# Learned estimates of DFT results for known or invented materials (not simulated directly)

Sr₃Ga₂P₄ (C2/c, #15), C substituting for P; ML-r2SCAN with HSE06 band edges (remark: further charges may be stable); acceptor level (-/0) above E_v: 0.25 eV
ordered In₀.₂₅Al₀.₇₅As (I4̄2m, #121), Mg substituting for Al; ML-HSE06 (remark: further charges may be stable); acceptor level (-/0) above E_v: 0.05 eV